| crystal | symmetry | theory | result |
|---|---|---|---|
| BaLi4P12 | P63/mmc | ML-r2SCAN meta-GGA | r2SCAN electronic dielectric constant 7.12 |
| RuCrBa2O6 | Fm-3m | ML-r2SCAN and HSE06 | clamped-ion dielectric permittivity ε(∞) 6.23 |
| Hg3Cs2Fr4Cl12 | P2_1/m | ML-r2SCAN meta-GGA | clamped-ion dielectric permittivity ε(∞) 2.87 |
| Sr5Si22SnP34 | I-4 | ML-r2SCAN meta-GGA | clamped-ion dielectric permittivity ε(∞) 10.1 |
| Al3BiTe6 | P-1 | ML-r2SCAN meta-GGA | r2SCAN electronic dielectric constant 8.2 |
| Cu2SiS3 | P-31m | ML-r2SCAN meta-GGA | r2SCAN electronic dielectric constant 8.4 |
| Mg6InCrB6O18 | R-3 | ML-r2SCAN+U and HSE06 | clamped-ion dielectric permittivity ε(∞) 3.00 |
| LaAgO3 | R-3 | ML-r2SCAN meta-GGA | clamped-ion dielectric permittivity ε(∞) 9.0 |
| RbAgH14Pb3O14 | I4mm | ML-HSE06 hybrid DFT | clamped-ion dielectric permittivity ε(∞) 3.08 |
| NaSi2P3 | Cmc2_1 | ML-HSEsol | clamped-ion dielectric permittivity ε(∞) 7.83 |
| V2SnO7 | R-3 | ML-r2SCAN+U | clamped-ion dielectric permittivity ε(∞) 3.55 |
| C11H19NO | P21 | ML-r2SCAN meta-GGA | clamped-ion dielectric permittivity ε(∞) 2.46 |
| Nb3WP6O24 | C2 | ML-r2SCAN+U and HSE06 | clamped-ion dielectric permittivity ε(∞) 3.37 |
| Ag3LuF6 | R3 | ML-r2SCAN meta-GGA | r2SCAN electronic dielectric constant 2.85 |
| MnW7Si16O48 | C2 | ML-PBEsol+U | clamped-ion dielectric permittivity ε(∞) 3.41 |
| Hf2GdLiO6 | C2/c | ML-r2SCAN meta-GGA | r2SCAN electronic dielectric constant 3.74 |